Machine-learning estimates, not calculations

Task: estimate the surrogate r2SCAN+rVV10 result for Cmcm TiSi₂(010)/Pnma Ca₂Sn(001) (remark: this method failed a lab check: work of separation).
Answer: work of separation 1.56 J/m²

Q: What does surrogate r2SCAN+rVV10 give for Fm-3m NaCl(110) on Pna21 MgGeN2(010)?
A: The work of separation is 0.67 J/m².

Q: What does surrogate r2SCAN+rVV10 give for Pna2₁ CdP₂(010)/P6₃mc AlN(112̄0)?
A: The work of separation is 0.73 J/m².

Task: estimate the surrogate r2SCAN+rVV10 result for Im3̄m Fe(100)/Fm3̄m ZrB₁₂(111).
Answer: work of separation 5.24 J/m²

Task: estimate the surrogate r2SCAN+rVV10 result for I4/mcm Zr₂Si(001)/Pm3̄m TiTc(100).
Answer: work of separation 4.75 J/m²

Task: estimate the surrogate r2SCAN+rVV10 result for Fm3̄m PaN(111)/Pm3̄m TbHg(100).
Answer: work of separation 2.99 J/m²

Task: estimate the surrogate r2SCAN+rVV10 result for P4/mmm BaNb₄O₆(001)/Ima2 Sr₂In₂O₅(100) (remark: this method failed a lab check: work of separation).
Answer: work of separation 2.24 J/m²

Q: What does surrogate r2SCAN+rVV10 give for Fm3̄m NbC(100)/Pnma Ca₂Si(001) (remark: this method failed a lab check: work of separation)?
A: The work of separation is 1.16 J/m².

Task: estimate the surrogate r2SCAN+rVV10 result for F4̄3m BeTe(110)/P6̄2m CaP(101̄0).
Answer: work of separation 0.9 J/m²

Q: What does surrogate r2SCAN+rVV10 give for P63/mmc Ru(0001) on Pnma CaTiO3(010) (remark: this method failed a lab check: work of separation)?
A: The work of separation is 1.77 J/m².

Q: What does surrogate r2SCAN+rVV10 give for I4/mmm Ba2SnO4(001) on P-62m CaAgAs(10-10)?
A: The work of separation is 1.04 J/m².

Task: estimate the surrogate r2SCAN+rVV10 result for P63/mmc Ta4AlC3(0001) on Fm-3m LiI(110) (remark: this method failed a lab check: work of separation).
Answer: work of separation 0.79 J/m²

Q: What does surrogate r2SCAN+rVV10 give for P3̄m1 MgO₂H₂(0001)/P6₃mc GaN(0001)A?
A: The work of separation is 0.72 J/m².

Q: What does surrogate r2SCAN+rVV10 give for Fm3̄m Co₂MnSi(111)/I4/mcm Ta₅Ge₃(110)?
A: The work of separation is 4.63 J/m².

Q: What does surrogate r2SCAN+rVV10 give for P6₃/mmc Zr(101̄0)/Pm3̄n V₃Ge(100)?
A: The work of separation is 4 J/m².

Task: estimate the surrogate r2SCAN+rVV10 result for Pa3̄ ZnSe₂(100)/C2/c Lu₂SiO₅(101̄).
Answer: work of separation 0.63 J/m²

Q: What does surrogate r2SCAN+rVV10 give for P6₃/mmc Ru(101̄0)/I4/mmm MoSi₂(110)?
A: The work of separation is 4.87 J/m².

Task: estimate the surrogate r2SCAN+rVV10 result for F4̄3m InAs(110)/Fm3̄m SnTe(110).
Answer: work of separation 0.74 J/m²

Task: estimate the surrogate r2SCAN+rVV10 result for F4̄3m BN(110)/P3̄m1 CaMg₂N₂(0001).
Answer: work of separation 0.9 J/m²

Task: estimate the surrogate r2SCAN+rVV10 result for P6/mmm BaAg₅(0001)/Fm3̄m ThN(111).
Answer: work of separation 2.33 J/m²

Task: estimate the surrogate r2SCAN+rVV10 result for P3̄m1 TiTe₂(0001)/Pm3̄m SrTl(111).
Answer: work of separation 1.03 J/m²

Task: estimate the surrogate r2SCAN+rVV10 result for CuAu(101) on a BaO-ended cubic perovskite-type BaSnO₃(001) substrate (remark: this method failed a lab check: a work of adhesion's change between two substrates).
Answer: work of separation 0.7 J/m²

Task: estimate the surrogate r2SCAN+rVV10 result for Pm3̄m KMgH₃(110)/Fm3̄m SrS(100).
Answer: work of separation 0.47 J/m²

Task: estimate the surrogate r2SCAN+rVV10 result for P4/mcc NbTe₄(100)/Pn3̄m Ag₂O(100) (remark: this method failed a lab check: work of separation).
Answer: work of separation 1.35 J/m²

Q: What does surrogate r2SCAN+rVV10 give for Cmcm HfSi₂(001)/P4₂/mnm GeO₂(100) (remark: this method failed a lab check: work of separation)?
A: The work of separation is 1.71 J/m².

Task: estimate the surrogate r2SCAN+rVV10 result for Pb(001) on a lithiophosphate-type Li₃PO₄(010) substrate (remark: this method failed a lab check: a work of adhesion's change between two substrates).
Answer: work of separation 0.32 J/m²

Q: What does surrogate r2SCAN+rVV10 give for Pa3̄ CuS₂(110)/Fm3̄m Co(110)?
A: The work of separation is 3.07 J/m².

Task: estimate the surrogate r2SCAN+rVV10 result for P6₃/mmc Mg(101̄1)/Ibam Ti₆Ge₅(010).
Answer: work of separation 1.82 J/m²

Task: estimate the surrogate r2SCAN+rVV10 result for I4/mcm Co₂B(101)/P6₃/mmc PdTe(101̄0).
Answer: work of separation 2.04 J/m²

Task: estimate the surrogate r2SCAN+rVV10 result for P63/mcm Y5Si3(10-10) on P63/mcm Zr5Al3C(10-11).
Answer: work of separation 2.7 J/m²

Q: What does surrogate r2SCAN+rVV10 give for Fd-3m LiGa(111) on R-3m B6As(10-11) (remark: this method failed a lab check: work of separation)?
A: The work of separation is 2.04 J/m².

Q: What does surrogate r2SCAN+rVV10 give for Fm3̄m Rb₂O(100)/P4₂/mnm MgTa₂O₆(100)?
A: The work of separation is 0.57 J/m².